ML estimates for possibly hypothetical materials (not first-principles results)

amorphous Al65Si26Mg9 oxide by ML-HSE06 (remark: a learned potential made the glass) → estimated E_g including tail states 5.36 eV
amorphous Ge49S40Sb11 by ML-r2SCAN+D3 (remark: a learned potential made the glass) → estimated band gap excluding tail states 1.36 eV
amorphous Si16Te20S64 (at.%) by ML-HSE06 (remark: a learned potential made the glass) → estimated band gap excluding tail states 2.32 eV
amorphous (SiO2)0.582(Sc2O3)0.227(Al2O3)0.191 by ML-r2SCAN (remark: a learned potential made the glass) → estimated E_g including tail states 4.27 eV
amorphous Ge32Te9Se59 (at.%) by ML-r2SCAN+D3 (remark: a learned potential made the glass) → estimated band gap excluding tail states 1.52 eV
amorphous Si0.9Mg0.1O1.58N0.22 by ML-HSE06 (remark: a learned potential made the glass) → estimated E_g including tail states 5.04 eV
amorphous (SiO2)0.701(Y2O3)0.247(Al2O3)0.052 by ML-r2SCAN (remark: a learned potential made the glass) → estimated E_g including tail states 4.68 eV
amorphous (SrO)0.49(SiO2)0.28(TiO2)0.23 by ML-HSE06 (remark: a learned potential made the glass) → estimated E_g including tail states 4.80 eV
amorphous Ge37Te48Se15 by ML-r2SCAN+D3 (remark: a learned potential made the glass) → estimated band gap excluding tail states 1.00 eV
amorphous Ge0.95Y0.05O1.09N0.59 by ML-HSE06 (remark: a learned potential made the glass) → estimated E_g including tail states 3.42 eV
amorphous Si0.69Y0.16Al0.15O1.02N0.55 by ML-HSE06 (remark: a learned potential made the glass) → estimated E_g including tail states 4.54 eV
amorphous Ga32Ge14Sb22S32 (at.%) by ML-r2SCAN+D3 (remark: a learned potential made the glass) → estimated band gap excluding tail states 1.46 eV
amorphous As21Ge14Ga7S58 by ML-HSE06 (remark: a learned potential made the glass) → estimated band gap excluding tail states 2.64 eV
amorphous Ge25As16Se20S39 (at.%) by ML-r2SCAN+D3 (remark: a learned potential made the glass) → estimated band gap excluding tail states 1.93 eV
amorphous Si0.79Sc0.21O1.6N0.2 by ML-HSE06 (remark: a learned potential made the glass) → estimated E_g including tail states 4.81 eV
amorphous Si0.92Zr0.08O1.08N0.61 by ML-HSE06 (remark: a learned potential made the glass) → estimated E_g including tail states 3.70 eV
amorphous Si6Sb21S73 (at.%) by ML-HSE06 (remark: a learned potential made the glass) → estimated band gap excluding tail states 2.23 eV
amorphous Al56Si35Y9 oxide by ML-r2SCAN (remark: a learned potential made the glass) → estimated E_g including tail states 4.46 eV
amorphous Ga24Se76 (at.%) by ML-HSE06 (remark: a learned potential made the glass) → estimated band gap excluding tail states 1.87 eV
amorphous (SiO2)0.693(Ta2O5)0.307 by ML-r2SCAN (remark: a learned potential made the glass) → estimated E_g including tail states 4.01 eV
amorphous (SiO2)0.54(BaO)0.38(MgO)0.08 by ML-r2SCAN (remark: a learned potential made the glass) → estimated E_g including tail states 4.21 eV
amorphous Si0.68Ti0.18La0.14O0.99N0.63 by ML-HSE06 (remark: a learned potential made the glass) → estimated E_g including tail states 3.25 eV
amorphous SiO2–Y2O3–Al2O3 (87.6 mol% SiO2, 8.4 mol% Y2O3, 3.9 mol% Al2O3) by ML-r2SCAN (remark: a learned potential made the glass) → estimated E_g including tail states 4.83 eV
amorphous (MgO)0.47(SiO2)0.42(TiO2)0.11 by ML-r2SCAN (remark: a learned potential made the glass) → estimated E_g including tail states 3.30 eV
amorphous (Y2O3)0.418(SrO)0.482(SiO2)0.099 by ML-r2SCAN (remark: a learned potential made the glass) → estimated E_g including tail states 3.70 eV
amorphous Si0.76Al0.19Ti0.05O1.29N0.41 by ML-HSE06 (remark: a learned potential made the glass) → estimated E_g including tail states 3.60 eV
amorphous Si24Se76 (at.%) by ML-HSE06 (remark: a learned potential made the glass) → estimated band gap excluding tail states 2.71 eV
amorphous Ge19As35S46 (at.%) by ML-r2SCAN+D3 (remark: a learned potential made the glass) → estimated band gap excluding tail states 1.83 eV
amorphous (SiO2)0.459(SrO)0.448(Ta2O5)0.093 by ML-r2SCAN (remark: a learned potential made the glass) → estimated E_g including tail states 4.16 eV
amorphous Si89Sr11 oxynitride with 26% N by ML-HSE06 (remark: a learned potential made the glass) → estimated E_g including tail states 4.49 eV
amorphous Si9As21Sb21Te37Se12 (at.%) by ML-HSE06 (remark: a learned potential made the glass) → estimated band gap excluding tail states 1.53 eV
amorphous Ge19Sb6Se75 (at.%) by ML-HSE06 (remark: a learned potential made the glass) → estimated band gap excluding tail states 2.24 eV